Estimates for ideal, clean interfaces

tetragonal GeO$_{2}$ (100)/trigonal Hf$_{2}$N$_{2}$S (01-11) interface by surrogate r2SCAN+rVV10 -> separation work 0.82 J/m2
cubic LuMg (110)/orthorhombic PtSi (011) interface by surrogate r2SCAN+rVV10 -> separation work 2.99 J/m2
AgMg (110) on M′-fergusonite-type YTaO$_{4}$ (010) by surrogate r2SCAN+rVV10 (remark: this method failed a lab check: a work of adhesion's change between two substrates) -> ideal work of separation (W$_{sep}$) 0.75 J/m2
bcc Mo (110)/hexagonal Re (10-10) interface by surrogate r2SCAN+rVV10 -> separation work 5.69 J/m2
tetragonal TaP (103)/orthorhombic MgSiN$_{2}$ (100) interface by surrogate r2SCAN+rVV10 (remark: this method failed a lab check: work of separation) -> separation work 1.71 J/m2
L12 CuAu$_{3}$ (110)/hexagonal Be (0001) interface by surrogate r2SCAN+rVV10 -> separation work 2.8 J/m2
β-NaN$_{3}$ (01-12)/orthorhombic SiS$_{2}$ (110) interface by surrogate r2SCAN+rVV10 -> separation work 0.2 J/m2
cubic YSe (100)/cubic Ti$_{2}$C (100) interface by surrogate r2SCAN+rVV10 -> separation work 1.59 J/m2
Nb (110) on fluorite-type CeO$_{2}$ (110) by surrogate r2SCAN+rVV10 (remark: this method failed a lab check: a work of adhesion's change between two substrates) -> ideal work of separation (W$_{sep}$) 2.81 J/m2
hexagonal PtSn (10-10)/rhombohedral Ni$_{3}$C (10-14) interface by surrogate r2SCAN+rVV10 -> separation work 3.09 J/m2
Fm-3m Co(111) on Pm-3m Po(100) by surrogate r2SCAN+rVV10 -> separation work 1.8 J/m2
cubic MgPd (110)/L12 VRh$_{3}$ (100) interface by surrogate r2SCAN+rVV10 -> separation work 3.46 J/m2